Typical ML-estimated second-order elastic constant C44 of cubic Fe0.4Co0.6N (iron cobalt nitride) (Fm-3m, cubic): 82 GPa
Typical ML-estimated second-order elastic constant C44 of PtTiV: 75 GPa
Typical ML-estimated second-order elastic constant C44 of HoPBr6: 4.31 GPa
Typical ML-estimated second-order elastic constant C44 of FeZn1.805Mn0.095O4 (iron zinc manganese oxide): 78 GPa